Properties predicted by machine learning for materials that may not exist (not simulated directly):

When I4/mmm NbGa3(001) on R-3c LaAlO3(10-14) is calculated with ML-r²SCAN+rVV10 with HSE06 band edges (remark: this method failed a lab check), the n-type SBH is 1.23 eV.

When V3BiO9 [P2_1/m, No. 11] is calculated with ML-r2SCAN, the total (electronic + ionic) dielectric constant is 30.7.